Machine-learning estimates, not calculations

1. SiC [F-43m], vanadium migration by the interstitial mechanism, 3C, charge 0: surrogate r2SCAN meta-GGA migration barrier 2.38 eV
2. diamond cubic Si [Fd-3m], substitutional Pd on the Si sublattice paired with Se replacing a Si atom: ML-predicted HSE06 charge-conserving binding energy for Pd_Si(0) + Se_Si(+1) → Pd_Si–Se_Si(+1) 1.34 eV
3. monoclinic HfO2 [P21/c], C_O-W_Hf complex: ML-estimated HSE06 (remark: shallow levels aren't counted) depth of the -2/-3 level below the CBM 0.05 eV
4. wurtzite GaN, nearest-neighbour configuration of Co at an interstitial site and the Fe-on-Ga substitution: surrogate HSE06 binding energy (positive if they attract) (Fe_Ga(0) + Co_i(+1) → Fe_Ga–Co_i(+1)) 0.48 eV